| crystal | space group | system | theory | remark | result |
|---|---|---|---|---|---|
| ZnAlPSe | P3m1 | - | ML-HSE06 hybrid DFT | - | predicted minimum direct band gap with spin-orbit coupling 2.9 eV |
| zirconium aluminum carbide (Zr3AlC) | Cmcm | - | ML-r2SCAN meta-GGA | - | vibrational contribution to the free energy at 100 K 45 meV/atom |
| Cu3O2(AsO4) | Cmc2_1 | - | ML-r2SCAN shifted to the HSE06 gap | - | lowest photon energy with direct absorption coefficient α_dir ≥ 10 μm⁻¹ 2.9 eV |
| HfO5Pd6 | C2/m | - | ML-r2SCAN meta-GGA | - | ρ0 × λ 36 ×10⁻¹⁶ Ω m² |
| Mg5Te4Se | P3m1 | - | ML-r2SCAN+rVV10 | - | hole DOS mass mdh 2.6 m_e |
| Be5FeIrRh3 intermetallic | C2/m | - | ML-r2SCAN meta-GGA | - | Pugh ratio (K/G) 1.8 |
| CaAgBF6 | P-31c | - | ML-r2SCAN meta-GGA | - | energy separation ΔE to the next valence band 0.00 eV |
| LaCuTeF | P4/nmm | - | ML-r2SCAN meta-GGA | - | specific heat cv at 298 K 0.27 J/g·K |
| PtB2S4 | P21/c | at 300 K | ML-r2SCAN meta-GGA | - | median free path of the heat carriers 173 nm |
| Cr3SnAs3Se3 | P4/mmm | - | ML-r2SCAN+rVV10 | - | magnetization M 0.30 μB/atom |
| NiPdAl2 | Fm-3m | - | ML-r2SCAN meta-GGA | - | imaginary part of the relative permittivity at 633 nm 4 |
| LaThAs2Br | P1 | - | ML-r2SCAN+rVV10 shifted to the HSE06 gap | - | predicted absorption onset relative to the band gap 0.27 eV |
| magnesium barium oxide (Mg3BaO4) | Pmmm | T = 300 K | ML-r2SCAN meta-GGA | - | κL 4 W/(m·K) |
| Cr2Ni6Pt intermetallic | C2/m | - | ML-r2SCAN meta-GGA | - | D_calc 10 g/cc |
| non-crystalline silicon yttrium zirconium oxide (Y/(Si+Y+Zr) = 0.14, Zr/(Si+Y+Zr) = 0.1) | - | - | ML-r2SCAN with HSE06's shift | a learned potential made the glass; this method failed a lab check | index of refraction at 633 nm 1.60 |
| TlTmS2 | R-3m | at 300 K | ML-r2SCAN+rVV10 | - | lattice thermal conductivity κL for 100 nm grains 1.7 W/(m·K) |
| LaNi2B2C | I4/mmm | - | ML-r2SCAN meta-GGA | - | tensile modulus 185 GPa |
| Ni3(AsO4)2 | P-1 | - | ML-r2SCAN+U | - | vibrational contribution to the free energy at 50 K 74 meV/atom |
| YIn2GaTe3S2 | Cmc21 | - | ML-r2SCAN meta-GGA | - | pressure coefficient of the band gap dE_g/dP -80 meV/GPa |
| zinc zirconium hydride (ZnZr4H5) | I4/m | - | ML-r2SCAN meta-GGA | - | elastic tensor component C33 201 GPa |
| Ce4ZnAg2Bi4As3 | I4/mmm | - | ML-r2SCAN+rVV10 | - | rms electron group velocity at EF 3.8 ×10⁵ m/s |
| NiAl2(P2O7)2 | P-1 | at 300 K | ML-r2SCAN meta-GGA | - | thermal diffusivity due to phonons 2.6 mm²/s |
| ZrSn15Te8Se8 | P1 | - | ML-r2SCAN meta-GGA | - | tensile modulus 36 GPa |
| barium aluminum oxide (BaAl2O4) | P6_3/mmc | - | ML-HSE06 hybrid DFT | - | reflectance R (hν < Eg) 0.062 |
| Mg3CoZr | Cmcm | - | ML-r2SCAN meta-GGA | - | unscreened intraband plasma energy 3.2 eV |
| Zr9Mn6Hg2Pt3 intermetallic | R3m | - | ML-r2SCAN meta-GGA | - | imaginary part of the relative permittivity at 633 nm 22 |
| ruthenium cobalt aluminum silicide (RuCo3AlSi) | P2_1 | - | ML-r2SCAN+rVV10 | - | D_calc 8.1 g/cc |
| RbCaMgIn2F10 | P1 | - | ML-r2SCAN meta-GGA | - | elastic anisotropy (universal index) 0.8 |
| ordered Ga1.5Al0.5Se3 | C2/m | - | ML-r2SCAN meta-GGA | - | highest polar LO phonon frequency 350 1/cm |
| lithium calcium ruthenium oxide (LiCa3RuO6) | R-3c | - | ML-r2SCAN meta-GGA | - | Curie–Weiss θ -150 K |
| SiSn6GeO10 | P-1 | - | ML-r2SCAN meta-GGA | - | TD derived from the average phonon frequency 622 K |
| cesium yttrium bismuth sulfide (Cs3YBi2S6) | C2/m | - | ML-r2SCAN+rVV10 | - | energy separation ΔE to the next valence band 0.28 eV |